Within ML-r2SCAN+rVV10, NiGd2Te4 in P2/m is found to have an estimated E_gap with SO coupling of 0.1 eV.
MoHf4S in C2/m was studied in ML-r²SCAN, where its 550 nm reflectance equals 51 %.
TlK2RbBr6 in R3 was studied in ML-r2SCAN+rVV10, where its estimated SOC-corrected minimum direct gap equals 2.2 eV.
Sn4Sc5 in P41212 was studied in ML-r²SCAN, where its vibrational free energy at 200 K equals 2 meV atom⁻¹.
Within ML-r²SCAN, Fe-B-Nb glass (15 at.% B and 7 at.% Nb, balance Fe) (remark: a learned potential made the glass) is found to have a mean number of nearest neighbours of 12.
β-BiF3 (300 K) was studied in ML-r²SCAN, where its median heat-carrier MFP equals 5 nm.
Within ML-HSE06, ZrO4Se in P212121 is found to have an estimated minimum direct band gap of 5.3 eV.
Ti17F32 in Imm2 was studied in ML-r²SCAN, where its density of states at the Fermi level equals 0.21 per eV per atom.